At the ML-r2SCAN level, La2Zn5Al (No. 63) shows an absorption cross section per unit volume of a small sphere in water from 400 to 700 nm of 17 μm²/μm³. According to ML-r2SCAN, Sr6NbCo8Ge (Pbam) has an absorption cross section per unit volume of a small sphere in water from 400 to 700 nm of 18 μm²/μm³. At the ML-r2SCAN level, Ca4Mg2O (No. 139) shows an absorption cross section per unit volume of a small sphere in water from 400 to 700 nm of 44 μm²/μm³. According to ML-r2SCAN, LaPd3B (No. 99) has an absorption cross section per unit volume of a small sphere in water from 400 to 700 nm of 15 μm²/μm³. At the ML-r2SCAN level, Nb3Ag2Zn9 (No. 71) shows an absorption cross section per unit volume of a small sphere in water from 400 to 700 nm of 16 μm²/μm³. At the ML-r2SCAN level, MnGa4FeCu12 (No. 129) shows an absorption cross section per unit volume of a small sphere in water from 400 to 700 nm of 20 μm²/μm³. At the ML-r2SCAN level, U3Si7Os6Pt2 (No. 63) shows an absorption cross section per unit volume of a small sphere in water from 400 to 700 nm of 12 μm²/μm³. According to ML-r2SCAN, WRu2Zn (No. 225) has an absorption cross section per unit volume of a small sphere in water from 400 to 700 nm of 5.5 μm²/μm³. According to ML-r2SCAN, NbVGa (No. 74) has an absorption cross section per unit volume of a small sphere in water from 400 to 700 nm of 12 μm²/μm³. According to ML-r2SCAN, CaMg3Ga4 (No. 140) has an absorption cross section per unit volume of a small sphere in water from 400 to 700 nm of 12 μm²/μm³. According to ML-r2SCAN, Ta2Co2Ga (No. 127) has an absorption cross section per unit volume of a small sphere in water from 400 to 700 nm of 8.9 μm²/μm³. According to ML-r2SCAN, TiPdAuIn (No. 216) has an absorption cross section per unit volume of a small sphere in water from 400 to 700 nm of 12 μm²/μm³.